Approximate values: calculated results with some random noise added.

With approximate HSE06, the energy of segregation to the interface from within AlAs for Sn substituting for Al or Ga at the AlAs/GaAs(001) interface (2D concentration of 1.56×10¹⁴ atoms per cm²) is about 0.1 eV.
With approximate HSE06, the migration energy (Em) for three-dimensional transport for C-vacancy-assisted migration of C-site Te in diamond-cubic carbon (Fd-3m, q=0) (remark: r2SCAN's barrier changed by -0.51 eV from the smaller supercell to the larger, so it may not be converged in the cell's size) is about 10.77 eV.
Estimated valence-band offset (film minus the substrate) for a film of hexagonal silicon nitride (10-10) on monoclinic tricalcium tungstate (10-1) (approximate r2SCAN+rVV10 with HSE06 band edges): 2.1 eV.
For a system consisting of a ruthenium(0001) coating on C-terminated ditungsten carbide (110) (remark: this method failed its lab check), the approximate r2SCAN+rVV10 W_sep is about 4.34 J/m².
Density functional theory with approximate HSE06 puts the donor level (0/+) above Ev for a Zr-for-Hf substitution neighboring a Ta-for-Hf substitution in polar orthorhombic hafnium oxide (Pca21) at 4.37 eV.
Our approximate HSE06 with spin–orbit coupling estimate of the conduction-band offset (second layer minus the first layer) for CdS0.9375Te0.0625/Cd0.6875Mg0.3125S0.625Se0.375 on InP(001) is 0.3 eV.
Property: pairing energy for (Zn_Al-V_Al)^{0} formed from Zn_Al^{-} + V_Al^{+} (energy released on pairing); system: an Al-site vacancy neighboring a Zn-for-Al substitution in corundum (alumina) (remark: Zn_Al–v_Al(0) can rearrange into a lower defect; Zn_Al–v_Al can rearrange into a lower defect; the host may rearrange around v_Al(+1); v_Al can rearrange into a lower defect); approximate HSE06 value: 0.64 eV.
Density functional theory with approximate HSE06 puts the pairing energy for neutral pair from neutral constituents (energy released on pairing) for a Lu-for-Hf substitution neighboring a Ca-for-Hf substitution in monoclinic hafnium oxide (remark: the host may rearrange around Ca_Hf–Lu_Hf(0); the host may rearrange around Ca_Hf(0)) at about 0.98 eV.
The approximate r2SCAN+rVV10 with HSE06 band edges functional places the conduction-band offset (top layer minus the bottom layer) for bismuth tellurobromide/antimony telluride bilayer (remark: unreliable, as it has next to no gap) at about -0.59 eV.
Going by approximate HSE06, the metastable triple donor level (2+/3+) above Ev for an O-site vacancy neighboring a Ge-for-Ga substitution in β-gallium oxide (C2/m) (remark: Ge_Ga–v_O(+3) has rearranged away from the named sites) should be 3.1 eV.
According to approximate HSE06, the pairing energy for (La_Hf-Ti_Hf)^{-} formed from La_Hf^{-} + Ti_Hf^{0} (energy released on pairing) for a Ti-for-Hf substitution neighboring a La-for-Hf substitution in tetragonal hafnium silicate (I41/amd) equals 0.4 eV.
The approximate r2SCAN prediction for the transition level (3-/-) above Ev of a Hf-site vacancy neighboring a F-for-O substitution in hafnon (hafnium silicate) is 1.1 eV.
In this work, the metastable transition level (4+/5+) above Ev for an O-site vacancy neighboring a N-for-O substitution in bixbyite indium oxide (Ia-3) (remark: the host may rearrange around N_O–v_O(+4)) at the approximate HSE06 level is 0.58 eV.
If approximate r2SCAN with hybrid band edges is used for amorphous Ta0.7Ca0.3O2.05 on monolayer WS2 (remark: a learned potential made the glass; this method failed its lab check), the resulting conduction-band offset (insulator minus the semiconductor) is 1.33 eV.
With exchange and correlation described by approximate HSE06, the pairing energy for neutral pair from neutral constituents (energy released on pairing) for an Y-for-Hf substitution neighboring a F-for-O substitution in monoclinic hafnium oxide (P21/c) is about 5.48 eV.
